Estimates, from a fitted model

Columns: ML-estimated Debye temperature [kelvin]; ML-estimated formation energy [eV per atom]
Ti₂Si 591 -0.72
Ni₂Mn₁.₇In₀.₃ 362 -0.19
Pd₂ZrB 265 -0.72
NiDy₅Ge₃ 273 -0.85
ErB₆Si₄ 701 -0.27
Eu₀.₈₅₅Ca₀.₀₉₅Fe₄Sb₁₂ 283 -0.21
Bi3CoMn 116 0.00
Ga₂Ta 328 -0.21